Throughout this document, values are a machine-learned model's estimates of what the named functional would produce, not calculations or measurements. Some random noise has been added.

The predicted pair binding energy (neutral defects, energy cost of separating the pair) for the copper-tellurium pair ($\mathrm{Cu_{Zn}}$–$\mathrm{Te_{O}}$) in ZnO (zinc(II) oxide), using ML-predicted HSE06, is 1.09 eV.
This section concerns the Al(111)/AlF3(01-12) stack with S at a coverage of 0.65 ML between the layers (remark: this method failed a lab check: a work of adhesion's change between two substrates), whose relaxed adhesion energy (work per area to split the interface, minimized over which surface keeps the impurity) in ML-predicted r²SCAN+rVV10 is 0.60 J m-2.
In the ML-predicted HSE06 description of Nb on Si's site next to interstitial Ru in diamond cubic Si (Fd-3m), the E_bind (> 0 is attractive) for neutral pair from neutral constituents is about 1.1 eV.
Entry for Ru(0001) on RuO2(110) with a sheet density of 5.1e14 Al atoms per cm² where the two meet (remark: not checked against measurements): ML-predicted r2SCAN relaxed work of separation (cost per unit area of detaching the film, with the impurity on the more favourable face) = about 1.2 J m-2.
System: TiN(001) bonded to ThO2(110) with 3.8 P atoms per square nanometre in between (remark: not checked against measurements); functional: ML-predicted r2SCAN; work of separation (relaxed, with the impurity staying on whichever surface gives the lower energy): about 0.2 J m-2.
For a system consisting of Au on Ge's site next to B on Ge's site in diamond-cubic Ge (Fd-3m), the ML-predicted HSE06 binding energy (positive if they attract) (between neutral defects) is about -0.1 eV.
